Compound & Space group & Functional & Interband ε2 (1.5 eV) \\
\hline
ZnPd$_{5}$Mg$_{2}$ & Pbam & ML-DFT (r2SCAN) & 28.7 \\